Estimates, from a fitted model

Table. ML-estimated total thermal conductivity [W m⁻¹ K⁻¹].
Tb3Fe3SiO11 = 3.26
Ge0.095Si0.855Se = 2.08
YLuO3 = 4.68
Hf3Sb4Pt3 = 2.43
As0.2P0.8 = 11.0
Y0.2Lu0.8MnO3 = 2.57
Tb2CdGe2 = 13.8
Ba5Ir2Cl2O9 = 1.91
Tm0.96S0.06Te0.94 = 8.7
Rb2Ga2As3 = 1.54
Cu3NbS3.86Se0.14 = 3.64
TaAlSn = 13.1
Zr0.13Ti0.87CoSb = 14.0
In3Ag3Te2Se10 = 0.51
Ba0.8La0.2Fe2As2 = 1.95
Al0.04Bi3.96Pb7Se13 = 0.70